1. hexagonal C [P6_3/mmc, No. 194], dilute O_C defect: ML-r2SCAN+rVV10 enthalpy of dissolution of the solute from its elemental form 3.23 eV
2. tetragonal TiLi8P4 [P4_2mc, No. 105], at 300 K: ML-r2SCAN+rVV10 lattice thermal conductivity κ_pure of isotopically pure material 2.90 W/(m K)
3. amorphous silicon strontium boron oxide (Si0.62Sr0.23B0.15O1.695): ML-r2SCAN+rVV10 (remark: a learned potential made the glass) volumetric mass density 2.83 g/cm^3
4. rhombohedral Pt2NiRhCa6 [R-3, No. 148]: ML-r2SCAN Drude plasma frequency 2.62 eV
5. CoAl(110)/B-type pentoxide-structured Nb2O5(111) interface: ML-r2SCAN+rVV10 (remark: this method failed a lab check) work of separation (WoS) 1.27 J/m2
6. tetragonal In6ZrYS6 [I4mm, No. 107]: ML-r2SCAN+rVV10 estimated band-gap energy 0.00 eV
7. hexagonal Zr3BN5 [P-6, No. 174]: ML-r2SCAN bulk modulus B 213 GPa
8. tetragonal Ga2Se5 [I4/m, No. 87], N_Se defect: ML-r2SCAN+rVV10 with HSE06 band edges (remark: further charges may be stable) (0/+) CTL above the VBM 0.14 eV
9. orthorhombic Ag6NbTaO8 [Pnn2, No. 34]: ML-HSE06 estimated band-gap energy 1.87 eV
10. Ir(001)/La-terminated X1 oxyorthosilicate-structured La2SiO5(010) interface: ML-r2SCAN+rVV10 with HSE06 band edges electron Schottky barrier 3.08 eV
11. Mg3RhO6 [R-3]: ML-HSE06 estimated band-gap energy 1.39 eV
12. rhombohedral BiAl3Ac2O9 [R3c, No. 161], O_i defect: an ML model of the study of a defect (r2SCAN, against HSE06's band edges) (remark: further charges may be stable) defect formation energy at mid-gap under the most favorable growth conditions 3.23 eV